crystal & symmetry & system & theory & remark & result \\
\hline
Sr2Zn4GaSi3 & R-3m & neutral Sr vacancy, Sr-rich & ML-DFT-r2SCAN & - & formation energy 3.24 eV \\
Sr₂NBr & No. 166 & - & ML-DFT-r2SCAN & - & shear modulus 31.3 GPa \\
Zn₀.₈₁₂₅Cd₀.₁₈₇₅Se₀.₃₁₂₅Te₀.₆₈₇₅/In₀.₈₇₅Al₀.₁₂₅As₀.₉₃₇₅Sb₀.₀₆₂₅ heterojunction on a (110) InAs substrate & - & - & ML-HSE06 + spin-orbit coupling & this method failed a lab check & hole barrier from the first layer into the second -0.28 eV \\
a-Ba₀.₄₁Sb₀.₃₉Se₀.₂ & - & - & ML-r²SCAN with HSE06's shift & a learned potential made the glass; this method failed a lab check & estimated Tauc gap 1.42 eV \\